These calculated values have been blurred a little, so none is exact

We ran approximate HSE06 on Ti substituting for Al beside Li replacing an Al atom in wurtzite AlN and found that its binding energy of the pair in charge state +1 is 0.52 eV.
When a vacant La site in the first coordination shell of substitutional Sr on the La site in hexagonal La2O3 in P-3m1 is calculated with approximate HSE06 (remark: Sr_La–v_La(+1) can rearrange into a lower defect; the host may rearrange around Sr_La–v_La(+1); a lower state of Sr_La–v_La(+1) may be missing; the host may rearrange around Sr_La–v_La(0)), the ε(+1/0) above the valence band maximum is 0.99 eV.
When vacancy-assisted Sn on Ru sites (with V_Ru) in Ru (hcp) is calculated with approximate r2SCAN, the kinetic barrier to long-range diffusion (at least along [1 0 0]) is 2.74 eV.
When a Hf_Zr substitution paired with magnesium in place of one zirconium atom in monoclinic ZrO2 is calculated with approximate HSE06 (remark: the host may rearrange around Hf_Zr–Mg_Zr(+1); the host may rearrange around Mg_Zr(+1)), the complex binding energy for total charge +1 is -0.28 eV.
We ran approximate HSE06 on the P_N-F_i complex in wurtzite GaN (remark: F_i can rearrange into a lower defect) and found that its defect-pair binding energy for P_N(+1) + F_i(+1) + h⁺ → P_N–F_i(+3) is 3.46 eV.
We ran approximate HSE06 on substitutional hafnium on the indium sublattice beside gallium on the indium site in bixbyite In2O3 and found that its binding energy (Fermi level at the conduction band's bottom) is -0.04 eV.
We ran approximate HSE06 on the O vacancy paired with the O vacancy in rutile GeO2 and found that its binding energy when E_F lies at mid-gap is 0.17 eV.
When the Lu_Hf-Ti_Hf complex in monoclinic HfO2 in P21/c is calculated with approximate HSE06, the energy lowering upon pairing, Lu_Hf(-1) + Ti_Hf(-1) → Lu_Hf–Ti_Hf(-2) is -0.42 eV.
When the B interstitial in the +1 charge state in zinc-blende GaSb is calculated with approximate r2SCAN, the long-range migration barrier (in all three dimensions) is 0.84 eV.
We ran approximate HSE06 on a complex of carbon on the oxygen site and a nitrogen atom occupying an oxygen site in α-Al2O3 (remark: C_O–N_O(+5) may not be converged; the host may rearrange around C_O–N_O(+3)) and found that its +5/+3 level, VBM-referenced is 0.88 eV.
We ran approximate HSE06 on an interstitial O atom directly beside the Ta-on-Hf substitution in Hf0.5Zr0.5O2 in hafnia's polar orthorhombic form, with Hf and Zr in alternate (001) planes (remark: the host may rearrange around Ta_Hf–O_i(-3); the host may rearrange around Ta_Hf–O_i(-4); some electrons of Ta_Hf–O_i(-4) may be the host's own) and found that its ε(-3/-4) above the valence band maximum is 5.4 eV.
When Cl substituting for Te next to Cl at a Te site in zinc-blende CdTe in F-43m is calculated with approximate HSE06 (remark: the host may rearrange around Cl_Te–Cl_Te(0)), the binding energy (positive if they attract) (between neutral defects) is 0.13 eV.
When a complex of S replacing a C atom and an extra, interstitial H atom in 4H-SiC in P63mc is calculated with approximate HSE06 (remark: S_C–H_i(+3) is lower with its parts further apart), the pair binding energy for a Fermi level at the valence band's top is -0.84 eV.
We ran approximate HSE06 on substitutional Sn on the In site next to a single O vacancy in InGaZnO4 in P2/m (an ordered alloy) and found that its E_B (neutral) is 0.13 eV.
When the -2 state of mobile interstitial C in Sc2O3 in Ia-3 (bixbyite) is calculated with approximate r2SCAN, the migration barrier (in all three dimensions) is 1.6 eV.
We ran approximate HSE06 on C on Si's site next to a vacancy of Si in quartz (SiO2) in P3221 (remark: C_Si–v_Si(-3) may not be converged; C_Si–v_Si can rearrange into a lower defect; v_Si(-3) may not be converged) and found that its energy released by the reaction C_Si(0) + v_Si(-3) → C_Si–v_Si(-3) is 0.87 eV.
We ran approximate r2SCAN on Cr_Nb–V_Nb pair in bcc Nb and found that its migration enthalpy (in all three dimensions) is 0.49 eV.
When the Nb_Ti-V_Ti pair in anatase TiO2 is calculated with approximate HSE06 (remark: the host may rearrange around Nb_Ti–v_Ti(+2); the host may rearrange around Nb_Ti–v_Ti(+1)), the +2/+1 charge-state transition energy above the VBM is 0.95 eV.
When the B_Mg-Ga_Mg complex in rock-salt MgO is calculated with approximate HSE06 (remark: B_Mg–Ga_Mg(-2) has rearranged away from the named sites), the complex binding energy for total charge -2 is 1.36 eV.
We ran approximate HSE06 on a single Si atom replacing Zn adjacent to substitutional Si on the Zn site in wurtzite ZnO in P63mc (remark: Si_Zn–Si_Zn(+4) may not be converged) and found that its binding energy with pair and constituents neutral is -2.48 eV.
We ran approximate HSE06 on yttrium on the calcium site next to a hydrogen interstitial in CaF2 in Fm-3m (remark: Y_Ca–H_i(+2) is lower with its parts further apart) and found that its +2/0 level relative to the VBM is 5.26 eV.
We ran approximate HSE06 on interstitial H next to interstitial H in bulk 2H-MoS2 and found that its binding energy of the neutral pair is 2.45 eV.
We ran approximate r2SCAN on Zn migration by the interstitial mechanism in BN in P63/mmc (hexagonal, charge 0) and found that its energy barrier for diffusion (excluding formation) (within the (0 0 1) plane) is 0.09 eV.
When La on the Ga site paired with a Ga vacancy, q = -3 in zinc-blende GaP is calculated with approximate HSE06 (remark: The r2SCAN search in 216 sites also met a path whose top is at only about 2.2 eV), the migration barrier (in all three dimensions) is 3.06 eV.